Surrogate-model predictions

ML-estimated HSE run on beta-Ga2O3 (C2/m), Ti on Ga's site next to interstitial Co (remark: shallow levels aren't counted) finished: (+2/+1) level relative to the valence band maximum = 3.06 eV
estimated HSE run on 4H-carborundum, Na_{i}–Mn_{i} complex (remark: shallow levels aren't counted) finished: (+3/+2) level relative to the valence band maximum = 0.54 eV